Surrogate-model predictions

Within ML-predicted r²SCAN+rVV10, Ni2In3 (0001) (P-3m1) deposited on YCuS2 (001) (Pnma) (remark: this method failed a lab check: work of separation) is found to have a W_sep of 0.8 J/m^2.
Within ML-predicted r²SCAN+rVV10, P63/mmc Hf(10-10) on P63/mmc K3Sb(0001) (remark: this method failed a lab check: work of separation) is found to have a W_sep of 0.84 J/m^2.
Within ML-predicted r²SCAN+rVV10, Cu6Sn5 (110) (C2/c) deposited on ZrAl3 (001) (I4/mmm) is found to have a W_sep of 2.36 J/m^2.
Within ML-predicted r²SCAN+rVV10, Y4C5 (110) (Pbam) deposited on Zr (10-10) (P63/mmc) is found to have a W_sep of 2.63 J/m^2.
LaZn5 (11-21) (P6/mmm) deposited on Fe3C (010) (Pnma) was studied in ML-predicted r²SCAN+rVV10, where its W_sep equals 3.27 J/m^2.
Within ML-predicted r²SCAN+rVV10, P-31m Ta2N(0001) on Fm-3m HfB12(111) is found to have a W_sep of 8.85 J/m^2.
AlInP2 (100) (P-4m2) [zincblende (110)] deposited on PbZrO3 (001) (Pbam) was studied in ML-predicted r²SCAN+rVV10, where its W_sep equals 1.24 J/m^2.
Ta (110) (Im-3m) deposited on Ru (10-11) (P63/mmc) was studied in ML-predicted r²SCAN+rVV10, where its W_sep equals 6.11 J/m^2.